Estimates, from a fitted model

Columns: ML-estimated Debye temperature [K]; ML-estimated Young's modulus [gigapascals]; ML-estimated formation enthalpy [eV/atom]; ML-estimated thermal conductivity [W/(m K)]
Se5As3: 179 33.2 -0.16 1.4
EuPt2Si2: 232 128 -1.0 16
Zr2Ni0.73Fe0.27 (I4/mcm): 226 73 -0.32 8
Al2Ba2P4Sr: 304 76 -1.1 1.3
Tm(SRh)2: 290 140 -1.1 12
HfN3NbTa: 537 440 -1.5 19
Rh0.2Ir0.8Te1.63: 223 110 -0.32 7.8
Ti1.1W1.9: 344 234 -0.04 47